compound & space group & method & result \\
\hline
orthorhombic Na$_{2}$MnSe$_{2}$ & #72 & ML-HSE06 & electronic dielectric constant 4.37 \\
hexagonal Nd$_{4}$MnOS$_{6}$ & #186 & ML-r2SCAN and PBEsol+U & electronic dielectric constant 7.74 \\
pyrochlore Y$_{2}$Mn$_{2}$O$_{7}$ & - & ML-r2SCAN+U and HSE06 & electronic dielectric constant 6.02 \\
Ba8Sr5Ca12Se25 & I4/mmm & ML-HSE06 & electronic dielectric constant 4.85 \\
TbAg(C2O4)(SeO4)·F2O & C2/m & ML-HSE06 & electronic dielectric constant 2.60 \\
monoclinic K$_{6}$Li$_{3}$Zr$_{2}$Ir$_{3}$O$_{22}$ & #4 & ML-HSE06 & electronic dielectric constant 4.46 \\
Ca3VN3 & Cmcm & ML-r2SCAN & electronic dielectric constant 7.23 \\
Na3Cr(PO4)2 & C2/c & ML-HSE06 & electronic dielectric constant 2.74 \\
monoclinic NaF$_{5}$ & #15 & ML-HSE06 & electronic dielectric constant 2.32 \\
YRhO4 & P-1 & ML-r2SCAN & ε$_{∞}$ (r2SCAN) 9.9 \\
tetragonal AlGa$_{4}$GeSbTeSe$_{7}$ & #82 & ML-HSE06 & electronic dielectric constant 7.94 \\
cubic Bi$_{25}$MnO$_{40}$ & #195 & ML-HSE06 & electronic dielectric constant 5.54 \\
trigonal Zr$_{2}$MnV$_{2}$SiO$_{10}$ & #149 & ML-r2SCAN & ε$_{∞}$ (r2SCAN) 4.99 \\
hexagonal Th$_{3}$ZrTi$_{4}$O$_{16}$ & #187 & ML-r2SCAN & electronic dielectric constant 5.39 \\
rhombohedral YBr$_{3}$ & #148 & ML-HSE06 & electronic dielectric constant 3.23 \\
monoclinic HfZrTeSe$_{6}$ & #14 & ML-r2SCAN & ε$_{∞}$ (r2SCAN) 11.0 \\